Values estimated by a neural network for materials that may not exist (not simulated directly):

Formula	Symmetry	System	Method	Remark	Result
monoclinic Al4Au3Se8	C2/m	-	ML-r2SCAN+rVV10	-	ħω_p 2.01 eV
Er2TiO5	Cmc21	(100) surface	ML-r2SCAN+rVV10	-	surface energy σ 1.20 J/m²
triclinic Cu2V3Ti2Na2Te3	P-1	-	ML-r2SCAN+rVV10	-	predicted energy gap 0.00 eV
BeSnAs2	P-4m2	(113) surface	ML-r2SCAN meta-GGA	-	surface energy σ 0.90 J/m²
melt-quenched amorphous 57.9ZrO2-25.8Bi2O3-16.4SrO (mol%)	-	-	ML-r2SCAN with HSE06's shift	a learned potential made the glass; this method failed a lab check	predicted optical band gap E_g from the Tauc plot 3.62 eV
trigonal IrCrLaO6	P-31c	(10-10) facet	ML-r2SCAN+U	-	surface energy σ 1.18 J/m²
orthorhombic CaZrO3(001) on top of cubic PbS(100)	-	-	ML-r2SCAN+rVV10 with HSE06 band edges	-	valence band offset (film relative to the substrate) -2.87 eV
B2 TiTc(110) on a hexagonal CuAlO2(10-10) substrate	-	-	ML-r2SCAN+rVV10 with HSE06 band edges	this method failed a lab check	n-type barrier height 1.52 eV
melt-quenched amorphous 69.1SiO2-11.7B2O3-11.7P2O5-7.4ZnO (mol%)	-	-	ML-r2SCAN with HSE06's shift	a learned potential made the glass; this method failed a lab check	predicted optical band gap E_g from the Tauc plot 6.92 eV
melt-quenched amorphous 78SiO2-13.4Sc2O3-8.5Y2O3 (mol%)	-	-	ML-r2SCAN meta-GGA	a learned potential made the glass	formation energy -3.19 eV atom⁻¹
tetragonal SnCa3S4	I4/mmm	carriers: both	ML-HSE06 with spin-orbit coupling where it matters, averaged at 300 K	-	direction-averaged hole mass from HSE06 0.134 mₑ
TiGe64	R-3m	interstitial Te	an ML model of the study of a defect (r2SCAN, against HSE06's band edges)	further charges may be stable	defect formation energy for a midgap Fermi level, minimized over the allowed atomic chemical potentials 3.20 eV
hexagonal Fe3Cu6Sr2	P-62m	-	ML-r2SCAN meta-GGA	-	E_form 0.14 eV atom⁻¹
CaSi/H-terminated diamond(110) interface	-	-	ML-r2SCAN meta-GGA	-	interfacial energy σ -0.19 J/m²
tetragonal FeTa4S4	I4/m	-	ML-r2SCAN meta-GGA	-	G 63 GPa
ZnZrNb2O8	P2	Ga on Zr's site	ML-r2SCAN with HSE06 band edges	further charges may be stable	acceptor ionization energy (−/0) 0.96 eV
orthorhombic Nb6Ta40Zr5Hf4	Fmmm	-	ML-DFT (PBEsol)	-	bulk modulus K 177 GPa
bilayer of Ta2AgF12	-	-	ML-r2SCAN+rVV10	this method failed a lab check	work of separation 0.259 J/m²
hexagonal Pd6CaKB2	P6/mmm	(10-12) facet	ML-r2SCAN+rVV10	-	surface energy σ 1.31 J/m²
Rb3ScBiKrF13	P41	-	ML-r2SCAN0	-	E_form -2.63 eV atom⁻¹
CsAlSnSe4	I-4	-	ML-r2SCAN meta-GGA	-	r2SCAN-calculated ε_inf 4.72
Nb8ZnSiPd2	F-43m	-	ML-r2SCAN meta-GGA	-	bulk modulus K 183 GPa
tetragonal Nd2TlO2	I4/mmm	-	ML-r2SCAN+rVV10	-	bulk modulus K 64 GPa
tetragonal VIn5Hg2K8Se16	P-42m	-	ML-r2SCAN+rVV10	-	G 11.9 GPa
Cd2GeSiP4	I-4	Co on Ge's site	ML-HSE06 hybrid DFT	further charges may be stable	acceptor ionization energy (−/0) 0.48 eV
tetragonal ZnGe2P2	I4_1/amd	-	ML-r2SCAN+rVV10	-	ħω_p 1.59 eV
rhombohedral Ga2SbAs3	R3m	(11-20) facet	ML-r2SCAN+rVV10	-	work function Φ 4.66 eV
rhombohedral B6P(10-11) with a tetragonal AlInP2(100) [zincblende (110)] overlayer	-	-	ML-r2SCAN+rVV10	this method failed a lab check	work of separation 2.66 J/m²
amorphous B46In39Zn15 oxide	-	-	ML-r2SCAN+rVV10	a learned potential made the glass	formation energy -2.14 eV atom⁻¹
Ga0.25In0.75As/Hg0.125Mg0.875S0.625Te0.375 interface grown on In0.25Al0.75As(001)	-	-	ML-HSE06 with spin–orbit coupling	this method failed a lab check	valence band offset (first layer relative to the second layer) 0.83 eV
bilayer of AlGeSe	-	-	ML-r2SCAN+rVV10	this method failed a lab check	work of separation 0.241 J/m²
SnSe(010) (Cmcm) with a hexagonal NbSi2(10-10) overlayer	-	-	ML-r2SCAN+rVV10	this method failed a lab check	work of separation 1.39 J/m²